Rb2Se3 (Cmc21, no. 36) by ML-r2SCAN+rVV10 shifted to the HSE06 gap -> photon energy hν at the 10 per micron onset of direct absorption 2.20 eV